Surrogate-model predictions for possibly hypothetical materials (not simulated directly).

With ML-r2SCAN+rVV10, we obtain for YGe₃(010) (Cmcm) grown on Ba₃P₁₄(011) (P2₁/c) (remark: this method failed a lab check) a work of interfacial separation of 1.17 J/m^2.
With ML-r2SCAN+rVV10, we obtain for BaO(100) (Fm3̄m) grown on As₂Te₃(001) (C2/m) (remark: this method failed a lab check) a work of interfacial separation of 0.60 J/m^2.
Calculations on LiF(100) (Fm3̄m) grown on RbTbS₂(101̄1) (R3̄m) with ML-r2SCAN+rVV10 (remark: this method failed a lab check) yield a work of interfacial separation of 0.20 J/m^2.
With ML-r2SCAN+rVV10, we obtain for CdP₂(100) (Pna2₁) grown on CoSi₂(110) (Fm3̄m) (remark: this method failed a lab check) a work of interfacial separation of 1.50 J/m^2.
Calculations on Pnma NiGe(011) on R-3m NaErS2(10-14) with ML-r2SCAN+rVV10 (remark: this method failed a lab check) yield a work of interfacial separation of 0.76 J/m^2.
Calculations on Pd₅B₂(201) (C2/c) grown on KZnF₃(100) (Pm3̄m) with ML-r2SCAN+rVV10 (remark: this method failed a lab check) yield a work of interfacial separation of 0.97 J/m^2.
With ML-r2SCAN+rVV10, we obtain for NbSe₃(001) (P2₁/m) grown on BeO(0001)A (P6₃mc) (remark: this method failed a lab check) a work of interfacial separation of 0.52 J/m^2.
Calculations on Pm-3m LiTl(110) on P4/ncc Sr3SiO5(100) with ML-r2SCAN+rVV10 (remark: this method failed a lab check) yield a work of interfacial separation of 1.03 J/m^2.
Calculations on Ti₉Se₂(010) (Pbam) grown on InAs(110) (F4̄3m) with ML-r2SCAN+rVV10 (remark: this method failed a lab check) yield a work of interfacial separation of 1.60 J/m^2.
Calculations on P-62m TaN(11-20) on Pnma SrH2(001) with ML-r2SCAN+rVV10 (remark: this method failed a lab check) yield a work of interfacial separation of 1.12 J/m^2.
With ML-r2SCAN+rVV10, we obtain for Pnnm FeSe2(010) on P63/mmc WSe2(0001) (remark: this method failed a lab check) a work of interfacial separation of 0.31 J/m^2.
Calculations on Sb₂Te(0001) (P3̄m1) grown on Ge(111) (Fd3̄m) with ML-r2SCAN+rVV10 (remark: this method failed a lab check) yield a work of interfacial separation of 0.94 J/m^2.